Compound & Space group & Case & Theory & Remark & Result \\
\hline
AlLa$_3$AsS$_7$ & P6$_3$, #173 & - & ML-r2SCAN shifted to the HSE06 gap & - & refractive index at 589 nm (across c) 2.88 \\
Ga$_3$Zn$_8$Ca$_3$ & Immm, #71 & - & ML-r²SCAN & - & mean interband ε2 from 800 to 2500 nm 56.1 \\
OsInAl$_2$Sc$_2$ & Pc, #7 & - & ML-r²SCAN & - & net moment 0.000 μB per atom \\
AuPdY$_2$N & P4/mmm, #123 & - & ML-r²SCAN & - & elastic constant (C13) 82 GPa \\
UAgRbPo$_3$ & Cmcm, #63 & - & ML-r2SCAN+rVV10 & - & electron density of states mass 4.1 m_e \\
Co$_3$Sr$_4$Na$_2$O$_{11}$ & P4/m, #83 & - & ML-r2SCAN+U & - & elastic constant (C44) 53.3 GPa \\
TlRbGeTe$_2$S & C2/m, #12 & - & ML-r2SCAN+rVV10 & - & volume 34.6 Å³ per atom \\
calcium lutetium niobium oxide Ca2LuNbO6 & Pc, No. 7 & - & ML-r²SCAN & - & highest phonon frequency 781 cm-1 \\
La4ScS7 & C2/m & - & ML-r²SCAN & - & vibrational free energy (200 K) 10.3 meV/atom \\
Ca(001) on B-ended VB2(0001) (aluminium diboride structure) & - & - & ML-r2SCAN+rVV10 & this method failed a lab check & contact angle 0 degrees \\
Na2KGaF6 & Fm-3m & - & ML-r2SCAN shifted to the HSE06 gap & - & refractive index at long wavelengths 1.370 \\
Y2Fe7 & R-3m & - & ML-r²SCAN & - & unscreened plasma energy of free electrons 3.15 eV \\
KSbO$_2$ & C2/c, #15 & - & ML-r²SCAN & - & vibrational free energy (1000 K) -325 meV/atom \\
Ir4ZrZn & P4/mmm & - & ML-r²SCAN & - & reflectance (550 nm) 58.5 % \\
Y$_3$Ge$_5$ON$_9$ & Pbcm, #57 & - & ML-r²SCAN & - & estimated gap slope with log volume -4.63 eV \\
CaBe2N2 & I4/mcm & (211) surface & ML-r²SCAN & - & tensile surface stress averaged over directions 0.44 N/m \\
HgMg$_5$S$_6$ & R3m, #160 & - & ML-r²SCAN & - & highest phonon frequency 421 cm-1 \\
NH$_4$Be$_2$AlO$_3$F$_2$ & R3, #146 & - & ML-r2SCAN and r2SCAN+rVV10 & - & highest polar longitudinal frequency 3588 cm-1 \\
Al3In3Re4 & P-62m & - & ML-r²SCAN & - & universal anisotropy index 0.40 \\
ScCe$_3$O & P1, #1 & - & ML-r2SCAN+rVV10 & - & spin polarisation of current -22 % \\
Y2Si5 & R-3m & - & ML-r²SCAN & - & cohesive energy 4.88 eV/atom \\
HgCd3Te4 & P-43m & neutral Hg vacancy, Hg-rich & ML-r2SCAN+rVV10 & - & change of net moment 0.00 μB \\
Ga$_2$CaSe$_4$ & Cccm, #66 & (011) face & ML-r2SCAN+rVV10 & - & tensile surface stress averaged over directions 0.71 N/m \\
Hf4Zr4Zn3In3Re2 & P-6m2 & - & ML-r²SCAN & - & interband ε2 (2 eV) 21.4 \\